Surrogate-model predictions

MgO, hydrogen interstitial adjacent to a hydrogen interstitial (Hᵢ–Hᵢ) by estimated DFT-HSE06 (remark: shallow levels aren't counted) => transition level above valence band (0/-2) 5.98 eV
diamond cubic Si (space group Fd-3m), interstitial Fe next to interstitial Ni by ML-estimated DFT-HSE06 (remark: shallow levels aren't counted) => transition level above valence band (+1/0) 0.74 eV